Rough figures, taken from calculations and perturbed at random

approximate hybrid DFT (HSE06) gives the C–C complex (C_Si–Cᵢ) in 4H-carborundum (P6₃mc, no. 186) a (0/+) level relative to the valence band maximum of 1.24 eV.
approximate DFT (r2SCAN) predicts that Co interstitial migration in ordered zincblende SiGe (net charge 0, unpaired electrons: 1) (remark: The lowest form's or the saddle's largest moves, in the smaller cell and then in HSE06, add up to over 0.8 Å, so HSE06's value is less sure; In HSE06 the form with 3 unpaired electrons is 0.11 eV lower, and its own barrier is 0.89 eV) has a 3D migration barrier of 0.72 eV.
approximate hybrid DFT (HSE06) gives the Sn–W complex (Sn_Hf–W_Hf) in monoclinic hafnium(IV) oxide (P2₁/c, no. 14) a binding energy Eb (Sn_Hf (q = 0) + W_Hf (q = +2) → (Sn_Hf–W_Hf) (q = +2), > 0 is attractive) of 0.86 eV.
approximate hybrid DFT (HSE06) gives the C–Ta complex (C_O–Ta_Zr) in monoclinic zirconium(IV) oxide (P2₁/c, no. 14) a (−/5+) level relative to the valence band maximum of 2.9 eV.
approximate hybrid DFT (HSE06) gives the F–In complex (F_O–In_Ga) in β-gallium sesquioxide (C2/m, no. 12) a binding energy Eb (F_O (q = +1) + In_Ga (q = 0) → (F_O–In_Ga) (q = +1), > 0 is attractive) of -0.2 eV.
approximate hybrid DFT (HSE06) gives substitutional Y on the Zr site in HfZrO₄ (hafnium zirconate) (Pc, no. 7) (ordered alloy) an acceptor ionization energy (−/0) of 0.32 eV.
approximate hybrid DFT (HSE06) predicts that the Si–vacancy complex (Si_Al–V_Al) in AlN (aluminium nitride) has a (2−/−) level relative to the valence band maximum of 2.53 eV.
approximate DFT (r2SCAN) gives diffusion of the W_Ti-V_Ti complex in TiN (titanium(III) nitride) a 3D migration barrier of 4.35 eV.
approximate hybrid DFT (HSE06) predicts that Al on Zn's site next to a vacancy of Zn in ZnTe (F-43m) has a binding energy Eb (EF at midgap, > 0 is attractive) of 0.89 eV.
approximate hybrid DFT (HSE06) gives Sn on In's site next to Zn on In's site in zinc-blende InP (F-43m) a binding energy Eb (neutral pair from neutral constituents, > 0 is attractive) of 1.94 eV.
approximate hybrid DFT (HSE06) predicts that the Al–Mg complex (Al_Zn–Mg_Zn) in InGaZnO₄ (indium gallium zinc oxide) (P2/m, no. 10) (ordered alloy) has a binding energy Eb (neutral pair from neutral constituents, > 0 is attractive) of 0.11 eV.
approximate hybrid DFT (HSE06) predicts that the H–H complex (Hᵢ–Hᵢ) in β-trisilicon tetranitride has a binding energy Eb (EF at the VBM, > 0 is attractive) of -0.79 eV.
approximate hybrid DFT (HSE06) predicts that Al interstitial migration in ZnSe (zinc monoselenide) (singly positive) has a 3D migration barrier of 0.29 eV.
approximate hybrid DFT (HSE06) gives the La–Y complex (La_Al–Y_Al) in sapphire (aluminum(III) oxide) an acceptor ionization energy (−/0) of 8.01 eV.
approximate hybrid DFT (HSE06) gives the F–P complex (F_N–P_N) in GaN (gallium mononitride) a binding energy Eb (F_N (q = +2) + P_N (q = 0) → (F_N–P_N) (q = +2), > 0 is attractive) of -0.1 eV.
approximate hybrid DFT (HSE06) gives the Ga–Si complex (Ga_As–Si_As) in GaAs (gallium monoarsenide) an acceptor ionization energy (−/0) of 0.23 eV.
approximate hybrid DFT (HSE06) gives the As–Zn complex (As_Si–Zn_Si) in Si (elemental silicon) a binding energy Eb (As_Si (q = +1) + Zn_Si (q = 0) → (As_Si–Zn_Si) (q = +1), > 0 is attractive) of 0.56 eV.
approximate DFT (r2SCAN) predicts that Sb migration by the interstitial mechanism in ZrSiO4 (I41/amd) (zircon-type, charge +3) has a migration energy barrier along the [0 0 1] direction of 1.72 eV.
approximate hybrid DFT (HSE06) gives the F–N complex (F_O–N_O) in MgO (magnesium monoxide) (remark: F_O–N_O(+4) may not be converged) a (2+/4+) level relative to the valence band maximum of 0.31 eV.
approximate hybrid DFT (HSE06) gives the C–vacancy complex (C_O–V_O) in quartz (silicon(IV) oxide) (P3₂21, no. 154) (remark: C_O–v_O(+1) has rearranged away from the named sites) a binding energy Eb (C_O (q = +1) + V_O (q = 0) → (C_O–V_O) (q = +1), > 0 is attractive) of 2.76 eV.
approximate hybrid DFT (HSE06) gives the Si–vacancy complex (Si_Hf–V_Hf) in zircon-type hafnium(IV) silicate a binding energy Eb (Si_Hf (q = 0) + V_Hf (q = 0) → (Si_Hf–V_Hf) (q = 0), > 0 is attractive) of 2.67 eV.